Calculated results with some random noise added

formula & system & method & ε(+4/+2) − E_V [eV] \\
\hline
m-HfO2 & first-neighbour pair formed by Ti substituting for Hf and one S atom in place of a host O atom & approximate HSE06 & 2.22 \\